Rough figures, taken from calculations and perturbed at random

approximate HSE06 run on hafnium oxide HfO2 (space group Pca21), nitrogen-carbon pair (N_O–C_O) finished: binding energy (positive if they attract) (C_O(+2) + N_O(-1) → C_O–N_O(+1)) = 2.38 eV
approximate HSE06 run on c-Si, gallium-gallium pair (Ga_Si–Ga_Si) finished: binding energy (positive if they attract) (Ga_Si(-1) + Ga_Si(-1) + 2 h⁺ → Ga_Si–Ga_Si(0)) = 0.39 eV
approximate HSE06 run on θ-Al2O3, nitrogen-gallium pair (N_O–Ga_Al) finished: binding energy (positive if they attract) (Fermi level at the valence band's top) = -0.5 eV
approximate HSE06 run on 4H-SiC (space group P63mc), carbon divacancy (v_C–v_C) finished: binding energy (positive if they attract) (v_C(+2) + v_C(+2) → v_C–v_C(+4)) = -1.17 eV
approximate HSE06 run on wurtzite GaN (space group P63mc), Li on Ga's site next to interstitial Li finished: binding energy (positive if they attract) (Li_Ga(0) + Li_i(+1) → Li_Ga–Li_i(+1)) = 0.47 eV
approximate HSE06 run on hexagonal GeO2, silicon-fluorine pair (Si_Ge–F_O) (remark: F_O–Si_Ge(-1) has rearranged away from the named sites) finished: binding energy (positive if they attract) (F_O(-1) + Si_Ge(0) → F_O–Si_Ge(-1)) = -0.59 eV